Rough figures, taken from calculations and perturbed at random.

With approximate PBE0, the metastable (-1/0) thermodynamic transition level above the valence band edge for a Zr–vacancy defect pair (ZrLa–VO) in A-lanthana is 5.08 eV.
If approximate DFT-r2SCAN is used for a Si–Zr defect pair (SiLa–ZrLa) in hexagonal lanthana (remark: the host may rearrange around Si_La–Zr_La(0)), the resulting metastable (-1/0) thermodynamic transition level above the valence band edge is about 3.95 eV.
Method: approximate DFT-HSE06; property: metastable (0/+1) thermodynamic transition level above the valence band edge; structure: an O–Si defect pair (ON–SiGa) in hexagonal gallium nitride; value: about 2.8 eV.
In the case of a Mg–H defect pair (Mg$_{\mathrm{B}}$–H$_{\mathrm{i}}$) in cubic boron nitride (F$\bar{4}$3m, cubic), the metastable (-2/-1) thermodynamic transition level above the valence band edge from approximate DFT-r2SCAN is about 3.61 eV.
Approximate DFT-HSE06 predicts the metastable (-3/-2) thermodynamic transition level above the valence band edge for a F–Ge defect pair (FO–GeY) in C-type yttria to be 5.85 eV.
The short answer is that the approximate DFT-HSE06 metastable (-2/-1) thermodynamic transition level above the valence band edge for an oxygen–silicon divacancy (VO–VSi) in zircon-type hafnium silicate (remark: v_O–v_Si can rearrange into a lower defect) is 2.9 eV.
When N on O's site next to Sn on Hf's site in monoclinic HfO2 (P21/c) is treated with approximate DFT-HSE06, the metastable (+2/+3) thermodynamic transition level above the valence band edge is about 1.2 eV.
The approximate DFT-HSE06 metastable (-1/0) thermodynamic transition level above the valence band edge for a Sn–vacancy defect pair (SnGa–VGa) in monoclinic IGZO (P2/m, monoclinic, chemically ordered alloy) is 0.62 eV.
The table lists the approximate DFT-r2SCAN metastable (+3/+4) thermodynamic transition level above the valence band edge for an Al–N defect pair (AlLa–NO) in hexagonal lanthana (P$\bar{3}$m1, trigonal) as 1.54 eV.
Within approximate DFT-r2SCAN, the metastable (+1/+2) thermodynamic transition level above the valence band edge for a C–Sr defect pair (CO–SrHf) in ferroelectric orthorhombic hafnia comes to about 1.4 eV.
Turning to a Be–Mg defect pair (BeGa–MgGa) in wurtzite gallium nitride, the approximate DFT-r2SCAN metastable (-1/0) thermodynamic transition level above the valence band edge amounts to about -0.26 eV.
Question: For a B–Mg defect pair (BSi–MgSi) in beta-silicon nitride, what is the metastable (-2/-1) thermodynamic transition level above the valence band edge in approximate DFT-r2SCAN? Answer: 0.61 eV.
The approximate DFT-HSE06 functional places the metastable (-3/-2) thermodynamic transition level above the valence band edge for Sc on Al's site next to interstitial N in wurtzite AlN (P63mc) at about 4.1 eV.
At the approximate DFT-HSE06 level, the metastable (-3/-2) thermodynamic transition level above the valence band edge for a vacancy of Zn next to interstitial H in ZnTe (F-43m) (remark: v_Zn–H_i(-3) is lower with its parts further apart) is about 0.56 eV.
Turning to N on O's site next to Na on Mg's site in MgO (Fm-3m), the approximate DFT-r2SCAN metastable (+1/+2) thermodynamic transition level above the valence band edge amounts to about -0.2 eV.
Turning to Mg on Hf's site next to Si on Hf's site in HfO2 (Pca21) (remark: the host may rearrange around Mg_Hf–Si_Hf(0)), the approximate DFT-r2SCAN metastable (-1/0) thermodynamic transition level above the valence band edge amounts to about 1.65 eV.
